crystal & symmetry & system & theory & workfunction [eV] \\
\hline
(011) titanium dinitride surface & Fmmm & - & ML-DFT-r2SCAN & 4.52 \\
(01$\bar{1}$2) Fe$_4$Pd$_3$Pt$_2$ surface & P$\bar{3}$m1 & - & ML-DFT-r2SCAN & 4.75 \\
(121) Pd$_4$InGe surface & Pnma & - & ML-DFT-r2SCAN & 4.68 \\
(100) β′-Ni$_2$TiAl surface & - & - & ML-DFT-r2SCAN & 4.46 \\
Fe3Ni7 & C2/m & (11-2) surface & ML-DFT-r2SCAN & 4.94 \\
(001) K$_5$As surface & C2/m & - & ML-DFT-r2SCAN & 2.12 \\
(101) YZrN$_2$ surface & P4/mmm & - & ML-DFT-r2SCAN & 2.17 \\
(0001) RbCo$_9$ surface & P6/mmm & - & ML-DFT-r2SCAN & 2.17 \\
Co47Si23BH & Pm & (001) surface & ML-DFT-r2SCAN & 4.65 \\
(10$\bar{1}$0) Sc$_6$FePd$_2$ surface & P$\bar{6}$2m & - & ML-DFT-r2SCAN & 3.19 \\
(110) CuHg$_2$S$_3$ surface & Imm2 & - & ML-r²SCAN+rVV10 & 5.76 \\
(310) RhBe surface & Pm$\bar{3}$m & - & ML-DFT-r2SCAN & 4.45 \\